Estimated by a model fitted to DFT

{"compound": "3C-SiC", "system": "B substituting for C paired with Be at a Si site", "method": "estimated HSE06", "remark": "shallow levels aren't counted", "+3/+2 ionization level above the VBM [eV]": 0.23}
{"compound": "HfO2", "space_group": "Pca21", "system": "As replacing an O atom paired with substitutional Y on the Hf sublattice", "method": "ML-predicted HSE06", "reaction energy gain for As_O(+3) + Y_Hf(-1) → As_O–Y_Hf(+2) [eV]": 0.77}